Crystal	Functional	Remark	Result
Ta3Y on an Al2O3 substrate	ML-r2SCAN	a learned potential made the glass	unrelaxed work of separation 3.16 J/m²
antipovite (Cu5O2(PO4)2)	ML-r²SCAN+U, with HSE06's ε∞	-	static dielectric constant 8.4